Formula; Symmetry; Functional; Room-temperature resistivity [μΩ-cm]
TiTe4; P4/mcc; ML-r2SCAN; 92
L12 Pt3Co; -; ML-r2SCAN; 8.3
SnGe8As8Au; P2/c; ML-r2SCAN; 58
Rh2SiBi; P-6m2; ML-r2SCAN; 13.6
V4YN3; C2/m; ML-r2SCAN; 61
Pt2CuTe4; Cmmm; ML-r2SCAN; 39.0
Mn2Th; P6/mmm; ML-PBEsol with spin–orbit coupling; 99
Cr3Be8Ho2Si2; Fmmm; ML-PBEsol; 66
Rh4Dy3Ge4; Immm; ML-r2SCAN; 57
Fe8CrNb3; R3m; ML-r2SCAN; 59
MoTaN2; P-6m2; ML-PBEsol with spin–orbit coupling; 22.9
Sr2InSi; Amm2; ML-r2SCAN; 78
Sc3MnS6; R3; ML-r2SCAN; 122
MoScB4; Immm; ML-r2SCAN; 12.0
RhAu5Si; P4/mmm; ML-r2SCAN; 11.3
LaPd2Ge2; I4/mmm; ML-r2SCAN; 25.3
ZnY4Se2; C2/m; ML-PBEsol; 87
OsTe3; Pnnm; ML-r2SCAN; 65
BiSn2Ir3; P-62m; ML-r2SCAN; 13.4
BiAu5; R32; ML-r2SCAN; 24.2
vanadium monoxide (VO); Pm-3m; ML-r2SCAN; 22.9
Pt2MgSc; P4/mmm; ML-r2SCAN; 6.4
TaBaC2; Pmmn; ML-PBEsol with spin–orbit coupling; 43.7
Ir2Ru; Pnma; ML-r2SCAN; 9.3